{"compound": "SrZn2S3", "space_group": "Cc, monoclinic", "method": "ML-r²SCAN+rVV10", "average lattice thermal conductivity κL at 300 K without isotope scattering (Boltzmann transport equation, r2SCAN) [W/mK]": 1.56}
{"compound": "RbNa2AsO4", "space_group": "I-42m, tetragonal", "method": "ML-r2SCAN", "average lattice thermal conductivity κL at 300 K without isotope scattering (Boltzmann transport equation, r2SCAN) [W/mK]": 2.12}
{"compound": "iron thioaluminate", "space_group": "I41/amd, tetragonal", "system": "at a temperature of 300 K", "method": "ML-r²SCAN+U", "isotopically pure κph [W/mK]": 7.6}
{"compound": "Ba3YRhO6", "space_group": "R-3c, rhombohedral", "system": "at a temperature of 300 K", "method": "ML-r2SCAN", "isotopically pure κph [W/mK]": 5.8}
{"compound": "Y3LaO6", "space_group": "Ia-3, cubic", "method": "ML-r2SCAN", "average lattice thermal conductivity κL at 300 K without isotope scattering (Boltzmann transport equation, r2SCAN) [W/mK]": 7.9}
{"compound": "Y4N2Te2S", "space_group": "C2/m, monoclinic", "system": "at a temperature of 300 K", "method": "ML-r2SCAN", "isotopically pure κph [W/mK]": 4.6}
{"compound": "Ba3LaRhS4O13", "space_group": "Cmme, orthorhombic", "system": "at a temperature of 300 K", "method": "ML-r2SCAN", "isotopically pure κph [W/mK]": 1.41}
{"compound": "Zn2Sn2AsP3", "space_group": "C2", "method": "ML-r2SCAN", "average lattice thermal conductivity κL at 300 K without isotope scattering (Boltzmann transport equation, r2SCAN) [W/mK]": 28.8}
{"compound": "La5As2O12", "space_group": "C2", "system": "at 300 K", "method": "ML-r²SCAN+U", "isotopically pure κph [W/mK]": 2.77}
{"compound": "Ba2ScNbO6", "space_group": "P21/c, monoclinic", "method": "ML-r2SCAN", "average lattice thermal conductivity κL at 300 K without isotope scattering (Boltzmann transport equation, r2SCAN) [W/mK]": 3.20}
{"compound": "RuSiP3O11", "space_group": "R-3c, rhombohedral", "system": "at a temperature of 300 K", "method": "ML-r2SCAN", "isotopically pure κph [W/mK]": 5.3}
{"compound": "nickel selenite", "space_group": "R3c, rhombohedral", "system": "at a temperature of 300 K", "method": "ML-r²SCAN+U", "isotopically pure κph [W/mK]": 7.5}
{"compound": "Cs4Ta3PN8", "space_group": "Fd-3m", "system": "at 300 K", "method": "ML-r2SCAN", "isotopically pure κph [W/mK]": 2.17}
{"compound": "Ba2Cu3O5", "space_group": "Cmmm, orthorhombic", "system": "at a temperature of 300 K", "method": "ML-r2SCAN", "isotopically pure κph [W/mK]": 5.2}
{"compound": "Fe2Al2Se5", "space_group": "Cm", "method": "ML-r2SCAN", "average lattice thermal conductivity κL at 300 K without isotope scattering (Boltzmann transport equation, r2SCAN) [W/mK]": 3.3}
{"compound": "Pb4SnSe5", "space_group": "R-3m", "method": "ML-r²SCAN+rVV10", "average lattice thermal conductivity κL at 300 K without isotope scattering (Boltzmann transport equation, r2SCAN) [W/mK]": 1.05}
{"compound": "Al3Ga3BrClO8", "space_group": "C2/c", "system": "at 300 K", "method": "ML-r2SCAN", "isotopically pure κph [W/mK]": 12.1}
{"compound": "lithium metathiogermanate", "space_group": "Cc, monoclinic", "method": "ML-r2SCAN", "average lattice thermal conductivity κL at 300 K without isotope scattering (Boltzmann transport equation, r2SCAN) [W/mK]": 5.1}
{"compound": "Cd2ScVO6", "space_group": "P21/c, monoclinic", "system": "at a temperature of 300 K", "method": "ML-r2SCAN", "isotopically pure κph [W/mK]": 2.30}
{"compound": "Zn3In2Se2S4", "space_group": "C2", "method": "ML-r2SCAN", "average lattice thermal conductivity κL at 300 K without isotope scattering (Boltzmann transport equation, r2SCAN) [W/mK]": 7.2}
{"compound": "BaCd2Sb2", "space_group": "P-3m1, trigonal", "system": "at a temperature of 300 K", "method": "ML-r²SCAN+rVV10", "isotopically pure κph [W/mK]": 2.78}
{"compound": "Nb2MoO4(TeO3)2", "space_group": "C2/c, monoclinic", "system": "at a temperature of 300 K", "method": "ML-r²SCAN+rVV10", "isotopically pure κph [W/mK]": 4.4}
{"compound": "K4PtSn9", "space_group": "Pbcm, orthorhombic", "method": "ML-r2SCAN", "average lattice thermal conductivity κL at 300 K without isotope scattering (Boltzmann transport equation, r2SCAN) [W/mK]": 0.43}
{"compound": "Cd2ZnN6", "space_group": "P21, monoclinic", "system": "temperature: 300", "method": "ML-r²SCAN+rVV10", "average lattice thermal conductivity κL at 300 K without isotope scattering (Boltzmann transport equation, r2SCAN) [W/mK]": 2.17}